Neural-network predictions for known or invented materials.

Q: What does ML-r²SCAN+U give for Co₂FeOsO₆ (space group P1̄, No. 2) (absolute temperature 300 K)?
A: The frequency below which phonons contribute 50% of κ_L is 59.4 cm⁻¹.

Task: estimate the ML-r²SCAN+rVV10 result for ordered Bi₂Te₁.₅S₁.₅ (space group R3m, No. 160) (absolute temperature 300 K).
Answer: frequency below which phonons contribute 50% of κ_L 25.0 cm⁻¹